# Output of a DFT surrogate for real and hypothetical materials (not first-principles results)

Formula, Method, Remark, Modulus of elasticity [GPa]
"a-S-Sb (28 at.% Sb, balance S)", ML-r2SCAN+rVV10, a learned potential made the glass, 17.9
"amorphous indium aluminum tin gallium oxide (Al/(In+Al+Sn+Ga) = 0.34, Sn/(In+Al+Sn+Ga) = 0.21, Ga/(In+Al+Sn+Ga) = 0.09)", ML-r2SCAN+rVV10, a learned potential made the glass, 125
"a-Te-Ge-Se (34 at.% Ge and 14 at.% Se, balance Te)", ML-r2SCAN+rVV10, a learned potential made the glass, 21.4
"amorphous tantalum germanium lead oxide (Ge/(Ta+Ge+Pb) = 0.22, Pb/(Ta+Ge+Pb) = 0.06)", ML-r2SCAN+rVV10, a learned potential made the glass, 80
amorphous As44In29Te27, ML-r2SCAN+rVV10, a learned potential made the glass, 33.2
amorphous zirconium aluminum oxide (Zr0.85Al0.15O1.925), ML-r2SCAN+rVV10, a learned potential made the glass, 142
"amorphous hafnium titanium silicon niobium oxide (Ti/(Hf+Ti+Si+Nb) = 0.28, Si/(Hf+Ti+Si+Nb) = 0.18, Nb/(Hf+Ti+Si+Nb) = 0.07)", ML-r2SCAN+rVV10, a learned potential made the glass, 117
amorphous silicon boron aluminum oxide (Si0.86B0.11Al0.03O1.93), ML-r2SCAN+rVV10, a learned potential made the glass, 61
a-La-Ga-O (cation ratio La:Ga = 74:26), ML-r2SCAN+rVV10, a learned potential made the glass, 80
"a-SiCaBON (33.3 at.% Si, 6.7 at.% Ca, 1.7 at.% B, 24 at.% O and 34.5 at.% N)", ML-r2SCAN+rVV10, a learned potential made the glass, 144
amorphous C36Si33H31 at 1.889 g/cm³, ML-r2SCAN+rVV10, a learned potential made the glass, 105
"a-Se-Sb-Ge (36 at.% Sb and 16 at.% Ge, balance Se)", ML-r2SCAN+rVV10, a learned potential made the glass, 23.1
"W-B-Al-Ga metallic glass (30 at.% B, 20 at.% Al and 8 at.% Ga, balance W)", ML-r²SCAN, a learned potential made the glass; the modulus is about 15% above a fully relaxed glass's, 215
"a-As-Te-Ge-Sb (29 at.% Te, 11 at.% Ge and 6 at.% Sb, balance As)", ML-r2SCAN+rVV10, a learned potential made the glass, 25.6
"a-Te-Ge-Se (38 at.% Ge and 17 at.% Se, balance Te)", ML-r2SCAN+rVV10, a learned potential made the glass, 22.7
amorphous B90H10 at 2.819 g/cm³, ML-r2SCAN+rVV10, a learned potential made the glass, 524
"amorphous tantalum hafnium aluminum zirconium oxide (Hf/(Ta+Hf+Al+Zr) = 0.19, Al/(Ta+Hf+Al+Zr) = 0.14, Zr/(Ta+Hf+Al+Zr) = 0.08)", ML-r2SCAN+rVV10, a learned potential made the glass, 107
"a-C-Al (11 at.% Al, balance C, mass density 3.203 g cm⁻³)", ML-r2SCAN+rVV10, a learned potential made the glass, 626
"a-LaTaON (19.7 at.% La, 15.5 at.% Ta, 57.6 at.% O and 7.1 at.% N)", ML-r2SCAN+rVV10, a learned potential made the glass, 87
a-La-Y-O (cation ratio La:Y = 52:48), ML-r2SCAN+rVV10, a learned potential made the glass, 88
"amorphous silicon boron sodium oxide (B/(Si+B+Na) = 0.35, Na/(Si+B+Na) = 0.18)", ML-r2SCAN+rVV10, a learned potential made the glass, 43.4
amorphous H56Mg14W17Zr13 at 2.153 g/cm³, ML-r2SCAN+rVV10, a learned potential made the glass, 124
"a-Se-Zn-Sb (16 at.% Zn and 14 at.% Sb, balance Se)", ML-r2SCAN+rVV10, a learned potential made the glass, 21.2
"a-Se-As-Al (27 at.% As and 10 at.% Al, balance Se)", ML-r2SCAN+rVV10, a learned potential made the glass, 17.5
amorphous La24Sb34Te42, ML-r2SCAN+rVV10, a learned potential made the glass, 33.0
"Co-Cu-W metallic glass (28 at.% Cu and 21 at.% W, balance Co)", ML-r²SCAN, a learned potential made the glass; the modulus is about 15% above a fully relaxed glass's, 153
"a-Se-Sb-S (35 at.% Sb and 17 at.% S, balance Se)", ML-r2SCAN+rVV10, a learned potential made the glass, 19.9
a-Ta-Nb-P-O (cation ratio Ta:Nb:P = 61:29:10), ML-r2SCAN+rVV10, a learned potential made the glass, 78
"a-Mo-Ge-N (18 at.% Ge and 5 at.% N, balance Mo)", ML-r²SCAN, a learned potential made the glass; the modulus is about 15% above a fully relaxed glass's, 174
"a-Se-Ti-S (15 at.% Ti and 6 at.% S, balance Se)", ML-r2SCAN+rVV10, a learned potential made the glass, 16.7
"a-Si-S (47 at.% S, balance Si)", ML-r2SCAN+rVV10, a learned potential made the glass, 34.3
"amorphous germanium boron calcium lithium oxide (B/(Ge+B+Ca+Li) = 0.27, Ca/(Ge+B+Ca+Li) = 0.16, Li/(Ge+B+Ca+Li) = 0.14)", ML-r2SCAN+rVV10, a learned potential made the glass, 60